Na$_{3}$AlF$_{6}$ (Pna2$_{1}$), fluorine vacancy defect (VF), Δμ at the growth limit of lowest defect ΔH$_{f}$ by ML-r2SCAN with HSE06 band edges (remark: further charges may be stable) -> energy of defect formation with the Fermi level at the gap centre -0.92 eV
LiMg$_{2}$AlS$_{4}$ (I-42m), tin-on-sulfur substitution (SnS), Δμ at the growth limit of lowest defect ΔH$_{f}$ by ML-r2SCAN with HSE06 band edges (remark: further charges may be stable) -> energy of defect formation with the Fermi level at the gap centre 3.13 eV
BiSbTe$_{3}$ (R3m), lithium at an interstitial site (Li$_{i}$) by an ML model of the study of a defect (r2SCAN+rVV10, against HSE06's band edges) (remark: further charges may be stable) -> E$_{form}$ (mid-gap Fermi level, growth conditions favoring the defect) 0.53 eV
ZnTe (P63mc), interstitial H by an ML model of the study of a defect (r2SCAN, against HSE06's band edges) (remark: further charges may be stable) -> E$_{form}$ (mid-gap Fermi level, growth conditions favoring the defect) 2.09 eV
WO$_{3}$ (P-1), tantalum-on-tungsten substitution (TaW), Δμ at the growth limit of lowest defect ΔH$_{f}$ by ML-r2SCAN with HSE06 band edges (remark: further charges may be stable) -> energy of defect formation with the Fermi level at the gap centre 0.81 eV
CaCuO$_{2}$ (Pna2$_{1}$), neptunium-on-calcium substitution (NpCa), Δμ at the growth limit of lowest defect ΔH$_{f}$ by ML-r2SCAN with HSE06 band edges (remark: further charges may be stable) -> energy of defect formation with the Fermi level at the gap centre 1.26 eV
BaNaZnP5 (P-62m, no. 189), K_Ba defect by an ML model of the study of a defect (r2SCAN, against HSE06's band edges) (remark: further charges may be stable) -> E$_{form}$ (mid-gap Fermi level, growth conditions favoring the defect) 0.27 eV
TiV$_{2}$O$_{7}$ (Pa-3), indium-on-titanium substitution (In$_{Ti}$) by an ML model of the study of a defect (r2SCAN, against HSE06's band edges, with one trapped carrier's self-interaction removed) (remark: further charges may be stable) -> E$_{form}$ (mid-gap Fermi level, growth conditions favoring the defect) 1.16 eV
Pb$_{2}$NbO$_{2}$(SeO$_{3}$)$_{2}$Cl (P2$_{1}$), fluorine-on-oxygen substitution (FO), Δμ at the growth limit of lowest defect ΔH$_{f}$ by ML-r2SCAN with HSE06 band edges (remark: further charges may be stable) -> energy of defect formation with the Fermi level at the gap centre 0.09 eV
WMo$_{2}$Se$_{2}$S$_{4}$ (P-6m2), sulfur vacancy defect (VS), Δμ at the growth limit of lowest defect ΔH$_{f}$ by ML-r2SCAN+rVV10 with HSE06 band edges (remark: further charges may be stable) -> energy of defect formation with the Fermi level at the gap centre 2.00 eV
rhombohedral ScF$_{3}$ (R-3c), interstitial scandium (Sc$_{i}$), Δμ at the growth limit of lowest defect ΔH$_{f}$ by ML-r2SCAN with HSE06 band edges (remark: further charges may be stable) -> energy of defect formation with the Fermi level at the gap centre -2.72 eV
RbAgS$_{4}$ (P2$_{1}$2$_{1}$2$_{1}$), bromine-on-sulfur substitution (BrS), Δμ at the growth limit of lowest defect ΔH$_{f}$ by ML-r2SCAN+rVV10 with HSE06 band edges (remark: further charges may be stable) -> energy of defect formation with the Fermi level at the gap centre 1.31 eV
Ti$_{2}$Ni$_{2}$GaSb (I-42d), hydrogen at an interstitial site (H$_{i}$), Δμ at the growth limit of lowest defect ΔH$_{f}$ by ML-r2SCAN with HSE06 band edges (remark: further charges may be stable) -> energy of defect formation with the Fermi level at the gap centre 0.84 eV
CdSnF$_{4}$ (C2/c), iron at an interstitial site (Fe$_{i}$), Δμ at the growth limit of lowest defect ΔH$_{f}$ by ML-r2SCAN with HSE06 band edges (remark: further charges may be stable) -> energy of defect formation with the Fermi level at the gap centre 1.75 eV
LuLa$_{3}$O$_{6}$ (P-1), selenium at an interstitial site (Se$_{i}$), Δμ at the growth limit of lowest defect ΔH$_{f}$ by ML-r2SCAN with HSE06 band edges (remark: further charges may be stable) -> energy of defect formation with the Fermi level at the gap centre 3.29 eV
RbNa$_{2}$AgO$_{2}$ (Pnnm), europium-on-sodium substitution (EuNa), Δμ at the growth limit of lowest defect ΔH$_{f}$ by ML-r2SCAN with HSE06 band edges (remark: further charges may be stable) -> energy of defect formation with the Fermi level at the gap centre 1.89 eV